Rough figures, taken from calculations and perturbed at random

β-Si$_3$N$_4$, C at the N position paired with C at the Si position ($\mathrm{C_{N}}$–$\mathrm{C_{Si}}$); approximate HSE06; donor level (+1/0) above E$_v$: 0.94 eV
SiC (space group F-43m), Zn migration by the interstitial mechanism, 3C, charge +2; approximate HSE06; migration barrier for 3D percolation: 1.48 eV
GaAs, Si at the As position paired with H in an interstitial position ($\mathrm{Si_{As}}$–$\mathrm{H_{i}}$); approximate HSE06; pair binding energy (positive if bound) for $\mathrm{Si_{As}}$[-1] + $\mathrm{H_{i}}$[+1] → ($\mathrm{Si_{As}}$–$\mathrm{H_{i}}$)[0]: 0.92 eV
ZrHfO$_4$ (space group Pc, no. 7), Sc at the Hf position paired with H in an interstitial position ($\mathrm{Sc_{Hf}}$–$\mathrm{H_{i}}$), ordered alloy; approximate HSE06; pair binding energy (positive if bound) for neutral pair from neutral constituents: 4.57 eV
bixbyite In$_2$O$_3$, Mo at the In position paired with Zn at the In position ($\mathrm{Mo_{In}}$–$\mathrm{Zn_{In}}$); approximate HSE06; pair binding energy (positive if bound) for $\mathrm{Mo_{In}}$[+2] + $\mathrm{Zn_{In}}$[-1] → ($\mathrm{Mo_{In}}$–$\mathrm{Zn_{In}}$)[+1]: 1.08 eV
quartz (SiO$_2$) (space group P3$_2$21, no. 154), S at the O position paired with Zr at the Si position ($\mathrm{S_{O}}$–$\mathrm{Zr_{Si}}$); approximate HSE06 (remark: some electrons of S_O–Zr_Si(-2) may be the host's own); double acceptor level (-1/-2) above E$_v$: 6.97 eV
alpha-Al$_2$O$_3$ (space group R$\bar{3}$c, no. 167), C at the Al position paired with La at the Al position ($\mathrm{C_{Al}}$–$\mathrm{La_{Al}}$); approximate HSE06; pair binding energy (positive if bound) for neutral pair from neutral constituents: 0.81 eV
polar orthorhombic HfO$_2$, vacancy-assisted diffusion of substitutional Ti on Hf sites, net charge -4; approximate HSE06; migration energy (E$_m$) parallel to [0 0 1]: 2.56 eV
monoclinic ZrO$_2$, migration of the Al interstitial, triply positive; approximate HSE06; migration barrier in the (1 0 0) plane: 2.43 eV
cubic Y2O3 (space group Ia-3), Ca on Y's site next to interstitial H; approximate HSE06; donor level (+1/0) above E$_v$: 0.42 eV
rutile GeO$_2$, migration of the Si interstitial, net charge +4; approximate r²SCAN; migration energy (E$_m$) parallel to [0 0 1]: 1.07 eV
GaP, Mg at the Ga position paired with the P vacancy ($\mathrm{Mg_{Ga}}$–$\mathrm{V_{P}}$); approximate HSE06 (remark: v_P can rearrange into a lower defect); pair binding energy (positive if bound) for $\mathrm{Mg_{Ga}}$[-1] + $\mathrm{V_{P}}$[-2] → ($\mathrm{Mg_{Ga}}$–$\mathrm{V_{P}}$)[-3]: 0.05 eV